Surrogate-model predictions for possibly hypothetical materials (not first-principles results).

ML-r2SCAN run on V3Mn4Cu [P4/mmm] finished: G-modulus = 72 GPa
ML-r2SCAN with HSE06's shift run on a-Se-Te-Ge-Sn (26 at.% Te, 13 at.% Ge and 12 at.% Sn, balance Se) (remark: a learned potential made the glass; this method failed a lab check) finished: estimated Tauc gap energy ET = 0.94 eV
ML-r2SCAN run on MoPd6Zn [P4/mmm, #123] finished: G-modulus = 79 GPa
ML-r2SCAN run on CoRuScZr [P4mm, #99] finished: enthalpy of formation = -0.51 eV per atom
an ML model of a dielectric-dependent hybrid+SOC run on SrSn0.25Ti0.75O3/SrZrO3 grown on KTaO3(001) (remark: this method failed a lab check) finished: ΔEc (SrZrO3 relative to SrSn0.25Ti0.75O3) = 1.70 eV
ML-r2SCAN run on SrRu gate on a-HfO2 (remark: a learned potential made the glass) finished: work per unit area to separate the interface without relaxation = 2.32 J m⁻²
ML-r2SCAN run on Pd3Bi2Se2 [I213] finished: G-modulus = 13.5 GPa
ML-r2SCAN run on AlIS [P21/c, #14] finished: estimated VBM–CBM gap = 3.72 eV
an ML model of a dielectric-dependent hybrid+SOC run on Ba0.5Sr0.5ZrO3/YLuO3 grown on SrHf0.5Sn0.5O3(001) (remark: this method failed a lab check) finished: ΔEc (YLuO3 relative to Ba0.5Sr0.5ZrO3) = 1.66 eV
ML-r2SCAN+rVV10 with HSE06 band edges run on ML SnSe on a Sn(100) electrode (remark: this method failed a lab check) finished: ΦBn = 0.72 eV
ML-HSE06+SOC run on AlAsSb (Sb content 75%)/InAlAs (In content 25%) grown on AlSb(001) (remark: this method failed a lab check) finished: ΔEv (AlAs0.25Sb0.75 relative to In0.25Al0.75As) = 0.22 eV
ML-r2SCAN+rVV10 run on amorphous titanium hafnium lanthanum oxide (Hf/(Ti+Hf+La) = 0.23, La/(Ti+Hf+La) = 0.22) (remark: a learned potential made the glass) finished: energy of formation = -3.55 eV per atom